Estimated by a model fitted to DFT

surrogate DFT-r2SCAN run on ordered zincblende In0.5Ga0.5As in P-4m2, No. 115, H hopping between interstitial positions, 1- charge state finished: migration barrier = 0.77 eV
surrogate DFT-r2SCAN run on zincblende boron monoarsenide in F-43m, No. 216, B-vacancy-assisted migration of B-site Ti, 2- charge state finished: migration barrier = 3.78 eV
surrogate DFT-r2SCAN run on diamond-cubic elemental silicon in Fd-3m, No. 227, Ta hopping between interstitial positions, 2+ charge state finished: migration barrier = 2.37 eV
ML-DFT-r2SCAN run on corundum aluminum(III) oxide in R-3c, No. 167, O-vacancy-assisted migration of O-site I, 3+ charge state finished: migration barrier = 2.88 eV
ML-estimated DFT-HSE06 run on zincblende indium monophosphide in F-43m, No. 216, Al hopping between interstitial positions, 1+ charge state finished: migration barrier = 1.26 eV
ML-predicted DFT-r2SCAN run on Al in Fm-3m, Fe migration by the vacancy mechanism, fcc, on Al's site, paired with a vacancy of Al finished: migration barrier = 1.07 eV
ML-DFT-HSE06 run on zincblende aluminium arsenide in F-43m, No. 216, vanadium hopping between interstitial positions, neutral charge state finished: migration barrier = 1.62 eV
surrogate DFT-r2SCAN run on rocksalt zirconium(III) nitride in Fm-3m, No. 225, Zr-vacancy-assisted migration of Zr-site Zn finished: migration barrier = 3.45 eV
ML-predicted DFT-r2SCAN run on α-quartz germanium(IV) oxide in P3_121, No. 152, C hopping between interstitial positions, neutral charge state finished: migration barrier = 2.38 eV
ML-predicted DFT-r2SCAN run on β-gallium sesquioxide in C2/m, No. 12, B hopping between interstitial positions, 1- charge state finished: migration barrier = 1.61 eV
ML-DFT-r2SCAN run on zincblende zinc monosulfide in F-43m, No. 216, Ga hopping between interstitial positions, 3+ charge state finished: migration barrier = 1.42 eV
estimated DFT-r2SCAN run on diamond-cubic carbon in Fd-3m, No. 227, Y hopping between interstitial positions, 1+ charge state finished: migration barrier = 2.92 eV